compound	method	remark	n-type Schottky barrier height [eV]
BaTiF6(01-12) (R-3m) covered by FeCo(110) (Pm-3m)	ML-r2SCAN+rVV10 with HSE06 band edges	this method failed a lab check	0.72
AlSb(110) (F-43m) covered by Pd2Si(10-10) (P-62m)	ML-r2SCAN+rVV10 with HSE06 band edges	this method failed a lab check	1.02
P-3m1 Ag2F(10-10) on P-3m1 CaMg2As2(0001), fit 2	ML-r2SCAN+rVV10 with HSE06 band edges	this method failed a lab check	1.67
Ba4Sb2O(001) (I4/mmm) covered by ZrGe(110) (Pnma)	ML-r2SCAN+rVV10 with HSE06 band edges	this method failed a lab check	0.35
ScNbO4(010) (P2/c) covered by Dy(10-10) (P6_3/mmc)	ML-r2SCAN+rVV10 with HSE06 band edges	this method failed a lab check; 4f levels left out	0.62
SnO2(100) (P4_2/mnm) covered by TaB2(10-11) (P6/mmm)	ML-r2SCAN+rVV10 with HSE06 band edges	this method failed a lab check	-0.35
La2SiO5(100) (P2_1/c) covered by PtCoO2(01-12) (R-3m)	ML-r2SCAN+rVV10 with HSE06 band edges	this method failed a lab check	3.70
ZrSe3(001) (P2_1/m) covered by Y5Si3(0001) (P6_3/mcm)	ML-r2SCAN+rVV10 with HSE06 band edges	this method failed a lab check	0.07
ZnSe(110) (F-43m) covered by Pr(0001) (P6_3/mmc)	ML-r2SCAN+rVV10 with HSE06 band edges	this method failed a lab check; 4f levels left out	0.45
SrZn2As2(0001) (P-3m1) covered by MgAu(110) (Pm-3m)	ML-r2SCAN+rVV10 with HSE06 band edges	this method failed a lab check	0.70
Cu2CdGeTe4(001) (I-42m) covered by Cr5B3(001) (I4/mcm)	ML-r2SCAN+rVV10 with HSE06 band edges	this method failed a lab check	0.32
Al4C3(0001) (R-3m) covered by Pt3Te4(0001) (R-3m)	ML-r2SCAN+rVV10 with HSE06 band edges	this method failed a lab check	1.61
CaF2(110) (Fm-3m) covered by Mo2C(010) (Pbcn), coincidence cell 2	ML-r2SCAN+rVV10 with HSE06 band edges	this method failed a lab check	2.80
I41md NbP(001) on Fd-3m MgAl2O4(100)	ML-r2SCAN+rVV10 with HSE06 band edges	this method failed a lab check	2.82
Sm2O2Se(01-11) (P-3m1) covered by RhSi(100) (P2_13)	ML-r2SCAN+rVV10 with HSE06 band edges	this method failed a lab check; 4f levels left out	1.31
P63/mmc Zr(0001) on P42/mnm SnO2(110)	ML-r2SCAN+rVV10 with HSE06 band edges	this method failed a lab check	-0.66